This document contains no calculations or measurements, only machine-learned estimates of what each named method would give. Some random noise has been added.

Method: surrogate HSE; property: pair binding energy for neutral pair from neutral constituents (energy cost of separating the pair); structure: a complex of cobalt at the germanium position and cadmium at the germanium position (Co$_{\mathrm{Ge}}$–Cd$_{\mathrm{Ge}}$) in zinc-blende SiGe (ordered alloy phase); value: 0.2 eV.
Applied to the barium(110)-on-ditantalum silicide (112) (CuAl2 structure) interface carrying 11.4 atoms of Zr per square nanometre (remark: not checked against measurements), surrogate r²SCAN gives the relaxed work of separation (cost per unit area of detaching the film, with the impurity on the more favourable face) as 1.4 J m-2.
Next is a defect pair of substitutional As and the H interstitial in Ge, where surrogate HSE puts the binding energy (positive if they attract) (between neutral defects) at 0.3 eV.
Using surrogate HSE, we find that the binding energy of the complex (positive = bound) for neutral pair from neutral constituents for substitutional W next to interstitial vanadium in diamond-cubic Ge (Fd-3m, no. 227) is about 2.3 eV.
Based on surrogate HSE, the binding energy (positive if they attract) (between neutral defects) for the complex formed by S substituting for Te and P substituting for Te in zinc-blende CdTe is estimated at 0.0 eV.
